Neural-network predictions (not first-principles results):

ScAlSnS4 (Imma, orthorhombic), 300 K by ML-r²SCAN → isotopically pure lattice thermal conductivity 2.68 W/(m K)
Li2CdZrF8 (I-4, tetragonal) by ML-r²SCAN → electron effective mass 9.7 electron masses
amorphous Al82Ni18 oxide by ML-r²SCAN+rVV10 (remark: a learned potential made the glass) → density 3.48 g/cm³
FeC(LaO3)2 (P-1, triclinic) by ML-HSE → predicted band gap 3.53 eV
melt-quenched amorphous (Y2O3)0.19(ZrO2)0.34(La2O3)0.17(BaO)0.299 by ML-r²SCAN (remark: a learned potential made the glass) → static dielectric constant 20.1
TlZnGaSe3 (Cm, monoclinic) by ML-r²SCAN+rVV10 (remark: without LO-TO splitting) → highest zone-center phonon 265 cm⁻¹
Ca6Ta2O11 (I4_1/a, tetragonal) by ML-r²SCAN → hole mass 8.1 m_e
melt-quenched amorphous (HfO2)0.596(ZrO2)0.234(Ta2O5)0.088(Al2O3)0.082 by ML-r²SCAN+rVV10 (remark: a learned potential made the glass) → Young's modulus 140 GPa
MgZr6VZn4Rh7 (Amm2, orthorhombic) by ML-r²SCAN → predicted band gap 0.00 eV
MgTe0.5625S0.4375/In0.25Al0.6875Ga0.0625As heterojunction, (110) orientation, at the in-plane lattice constant of GaAs by ML-HSE06+SOC (remark: this method failed a lab check) → electron barrier from the first layer into the second 0.00 eV
amorphous Zr61Y28Nb6Mg5 oxide by ML-r²SCAN+rVV10 (remark: a learned potential made the glass) → density 5.34 g/cm³
MnCu2Al3 (P4/mmm) by ML-GGA-PBEsol → phonon-limited resistivity at 300 K 12.3 μΩ cm
Hf2MnFe3 (P2/m, monoclinic) by ML-r²SCAN → predicted band gap 0.00 eV
AlP (F-43m), (110) surface, from the bulk band edges by ML-r²SCAN → ionization energy 5.92 eV
Ni4N (Pm-3m, cubic) by ML-r²SCAN (remark: without LO-TO splitting) → highest zone-center phonon 615 cm⁻¹
amorphous Zr65Mg21Si14 oxide by ML-r²SCAN+rVV10 (remark: a learned potential made the glass) → density 4.69 g/cm³
CaPt4Al (F-43m), (110) surface by ML-r²SCAN → work function 4.15 eV
crystalline MoNi on amorphous HfSiO4 with 7 O/nm² between them by ML-r²SCAN (remark: a learned potential made the glass) → unrelaxed work of separation 1.40 J/m²
orthorhombic LaScO3 (001) on hexagonal ZnO (11-20) by ML-r²SCAN+rVV10 with HSE06 band edges → valence offset (film less substrate) -0.39 eV
Ac2O(CN2)2 (20-1) (C2/c, monoclinic), from the bulk band edges by ML-HSE → ionization energy 6.03 eV
melt-quenched amorphous Al12As19Te24S45 by ML-HSE (remark: a learned potential made the glass) → predicted gap without tail states 1.82 eV
Si3Ge18PbO26 (P6_3mc, hexagonal) by ML-r²SCAN → shear modulus 28.4 GPa
AgVO3 (Pnma), (121) surface by ML-r²SCAN+U → ionization energy 6.99 eV
Na2Ba6Mn2Ru2O17 (P6_3/mmc, hexagonal) by ML-r²SCAN+U → shear modulus 43.6 GPa